Estimated by a model fitted to DFT

Crystal, Theory, Remark, W_sep [J/m2]
HfW₂(100) grown on Al(100), ML-estimated r²SCAN+rVV10, -, 4.54
Pn-3m Cu2O(110) on P4/nmm LaCuOSe(102), ML-estimated r²SCAN+rVV10, -, 1.49
interface between Au(001) and NiGe(111) (MnP structure), ML-estimated r²SCAN+rVV10, "this method has passed no lab check, and failed one on pairs that react", 2.35
cubic NbN(100) grown on MgB₄(101), ML-estimated r²SCAN+rVV10, this method failed a lab check: work of separation, 2.28
Mg(0001) grown on La₂BiO₂(103), ML-estimated r²SCAN+rVV10, -, 0.94
Ta₄N₅(100) grown on In(110), ML-estimated r²SCAN+rVV10, -, 1.53
PrMg(100) grown on Ta₂B(001), ML-estimated r²SCAN+rVV10, -, 3.16
MoP₂(010) grown on ZrTe(11-20), ML-estimated r²SCAN+rVV10, -, 1.82
cubic NbN(100) grown on LuMg(100), ML-estimated r²SCAN+rVV10, -, 2.46
AlAsO₄(10-12) grown on BeS(110), ML-estimated r²SCAN+rVV10, -, 1.56
Fd-3m Si(110) on I4mm BaSrTi2O6(110) [perovskite (100)], ML-estimated r²SCAN+rVV10, -, 1.39
Fm-3m HoTe(100) on I4/mmm WSi2(101), ML-estimated r²SCAN+rVV10, -, 1.82